These calculated values have been blurred a little, so none is exact.

For W$_{Hf}$ in HfO$_2$ (Pca2$_1$), we find the approximate DFT-r2SCAN transition level above valence band (-1/-3) to be about 4.4 eV.
Approximate r2SCAN+rVV10 with HSE06 band edges | the interface between Rh (111) and LaOCl (001) | electron barrier | 2.01 eV
Checked the approximate DFT-r2SCAN segregation energy at the deepest site for Be-doped Cu at 400 K and got about -0.27 eV.
When the (Al$_{Si}$ + Ni$_{i}$) complex in diamond cubic Si is treated with approximate DFT-HSE06, the transition level below conduction band (0/-1) is 0.5 eV.
This section concerns the (V$_{O}$ + V$_{O}$) complex in α-Al$_2$O$_3$ (R$\bar{3}$c), whose metastable transition level below conduction band (+3/+2) in approximate DFT-HSE06 is about 5.3 eV.
For reference, the approximate r2SCAN+rVV10 with HSE06 band edges valence offset (film less substrate) for the tetragonal SnO$_2$ (101)/TiO$_2$ (100) [P4$_2$/mnm] interface is -0.7 eV.
We consider interstitial indium diffusion in ordered ferroelectric ZrHfO$_4$ (+1 charge state), for which the approximate DFT-r2SCAN migration barrier (along [1 0 0]) is 1.1 eV.
[approximate DFT-HSE06] The partition energy (inside Ge less inside Si) for H in an interfacial interstitial site of the Ge-on-Si(001) heterostructure (1.69×10¹⁴ per cm²) is about 0.16 eV.
The entry for Cl-doped Ti at 800 K records the approximate DFT-r2SCAN free energy of segregation to grain boundaries as -0.25 eV.
Next is the In$_{0.5}$Al$_{0.5}$P/In$_{0.5}$Ga$_{0.5}$P(001) heterojunction with an interfacial F interstitial (1.55×10¹⁴ per cm²), where approximate DFT-r2SCAN puts the segregation energy (from the interior of In0.5Ga0.5P) at -0.7 eV.
For the binding energy (positive if they attract) (C_S(0) + O_S(0) → C_S–O_S(0)) of the (C$_{S}$ + O$_{S}$) complex in 2H-WS$_2$ (P6$_3$/mmc) (remark: C_S–O_S(0) has its parts in two layers), approximate DFT-r2SCAN yields -0.1 eV.
[approximate r2SCAN+rVV10 with HSE06 band edges] The electron barrier from the lower sheet into the upper for a vertical WSeS/ZrSeS heterostructure of monolayers is 0.79 eV.
